# ML estimates for real and hypothetical materials (not calculations)

[ML-r2SCAN meta-GGA] Na5NpP4 in Pnnm: hole effective mass mp* = 1.60 mₑ